{"compound": "Ra2Mg3H10", "space_group": "C2/m", "method": "ML-r²SCAN", "remark": "without LO-TO splitting", "highest Γ-point phonon frequency [cm⁻¹]": 1420}